Q: What does ML-r²SCAN+rVV10 give for GdAlO3 (110) with an IrO2 (101) overlayer (remark: this method failed a lab check)?
A: The work of separation is 2.23 J m⁻².

Q: What does ML-r²SCAN+rVV10 give for Bi2OS2 (001) with a ScRh3 (100) overlayer (remark: this method failed a lab check)?
A: The work of separation is 2.76 J m⁻².

Task: estimate the ML-r²SCAN+rVV10 result for PtO2 (010) with a Nb3S4 (10-10) overlayer (remark: this method failed a lab check).
Answer: work of separation 2.85 J m⁻²

Q: What does ML-r²SCAN+rVV10 give for cubic CdS (110) with a BaSe (100) overlayer, lattice match 2 (remark: this method failed a lab check)?
A: The work of separation is 0.49 J m⁻².

Task: estimate the ML-r²SCAN+rVV10 result for GaP (110) with a PaN (100) overlayer (remark: this method failed a lab check).
Answer: work of separation 1.76 J m⁻²

Q: What does ML-r²SCAN+rVV10 give for TiB (210) with a TlBr (110) overlayer (remark: this method failed a lab check)?
A: The work of separation is 1.17 J m⁻².

Task: estimate the ML-r²SCAN+rVV10 result for SrMg2N2 (0001) with a BaSiF6 (11-20) overlayer (remark: this method failed a lab check).
Answer: work of separation 0.44 J m⁻²

Q: What does ML-r²SCAN+rVV10 give for Ga2AsP (100) [zincblende (110)] with a RuB2 (001) overlayer (remark: this method failed a lab check)?
A: The work of separation is 2.10 J m⁻².